compound  symmetry  theory  remark  result
FeCoAl6 (113)  P4/mmm, no. 123  ML-DFT-r2SCAN  -  surface energy 1.51 J/m2
crystalline Ta3NbC4/Al2O3 interface  -  ML-DFT-r2SCAN  a learned potential made the glass; this method failed a lab check  effective metal work function 3.88 eV